MgAs2 (space group No. 98), Sn substitutional on As; ML-DFT-HSE06 (remark: further charges may be stable); (0/+) defect level above the top of the valence band 0.47 eV